Estimates, from a fitted model

For each compound: ML-estimated refractive index; ML-estimated average atomic volume [Å³]
thallium magnesium chromium oxide (Tl2Mg2Cr3O12): 2.11 14.95
AgPO4: 2.27 13.58
CaH1.7K0.3O2: 1.57 11.96
cesium cobalt iodide (Cs2CoI4): 1.84 46.6
NaMg2BO3F2: 1.49 10.79
V6Eu3O6N8 (P-3, No. 147): 2.66 12.10
MnZrNa3PO7: 1.70 12.41
W6V2Mn5Rb4O30: 1.98 14.72
Sr3Cr2Si3O12 (Ia-3d, No. 230): 1.85 11.63
lithium manganese molybdenum oxide (Li2Mn2Mo3O12): 1.92 13.42
barium hafnium zirconium sulfide (Ba2Hf2ZrS8): 2.75 24.4
Dy1.8Sm0.2CuB8O16: 1.72 10.07
BaMgSi2O6: 1.67 13.14
Mn2Rb2Se3O12: 1.69 15.51
RbNaH4S2I2O6: 1.66 17.45
potassium neodymium oxide (KNdO2): 1.87 17.65